Task: estimate the ML-r2SCAN+rVV10 result for 1L PtSe2 in contact with VN(100).
Answer: unrelaxed work of separation 0.8 J/m²